Machine-learning estimates, not calculations

crystal; symmetry; case; theory; remark; result
wurtzite ZnO; P63mc; one Mg atom in place of a host Zn atom and P at a site normally held by O on neighbouring sites; ML-HSE06; shallow levels aren't counted; ε(+1/0) measured down from the conduction band edge 1.51 eV
monoclinic ZrO2; -; V_O-Cu_i pair; surrogate HSE06; shallow levels aren't counted; transition level below conduction band (+4/+3) 3.55 eV
rutile SnO2; -; substitutional gallium on the oxygen sublattice next to antimony replacing a tin atom; ML-HSE06; shallow levels aren't counted; +2/+1 transition level relative to the CBM (downward) 1.16 eV
α-quartz SiO2; -; one Te atom in place of a host O atom in the first coordination shell of B on the Si sublattice; ML-estimated HSE06; shallow levels aren't counted; depth of the +1/0 level below the CBM 5.11 eV
crystalline InGaZnO4, with Ga and Zn ordered in rows; -; first-neighbour pair formed by O at an interstitial site and O at a site normally held by Ga; ML-estimated HSE06; shallow levels aren't counted; CBM-referenced depth of ε(+2/+1) 2.46 eV
zinc-blende ZnSe; F-43m; substitutional Ta on the Zn site and the H_i defect on neighbouring sites; surrogate HSE06; shallow levels aren't counted; CBM-referenced depth of ε(+2/0) 1.29 eV
C-type Y2O3; -; Cu_i-O_i complex; ML-estimated HSE06; shallow levels aren't counted; energy of the 0/-1 transition below the conduction band bottom 2.81 eV
cubic BN; -; carbon on the nitrogen site paired with magnesium replacing a boron atom; ML-estimated HSE06; shallow levels aren't counted; CBM-referenced depth of ε(+3/+2) 5.69 eV